Estimates, from a fitted model

ML-estimated band gap [eV]:
Mg6Pd0.94Ge0.06O8: 2.88
KOSb3Sr4: 1.18
Na0.5Ge0.9Se0.1Pb1.75S4: 2.01
Pb1.85Sn0.15SeS: 0.26
Rb6Eu2As5: 0.74
Ga2FeS3.1Se0.9: 1.74
Rb4Mg(GeSe3)2: 2.36
Re3P7 (Im-3m, No. 229): 0.49
Li2WSe3: 1.04
Cu0.18HfSe1.96S0.04: 0.83
BaMg3(TiO3)4: 3.52
Ca3Dy2V4S16: 1.58
BaZnGeTe4: 1.11
BBi3Br3N: 1.23
SrBi2Ti3O10: 3.32
Ca6Ir0.7Ti0.3O8: 2.04